# Machine-learning estimates

- glassy tantalum calcium oxynitride (Ca/(Ta+Ca) = 0.18, N/(N+O) = 0.48): ML-DFT-r2SCAN (remark: a learned potential made the glass) static dielectric constant 23.3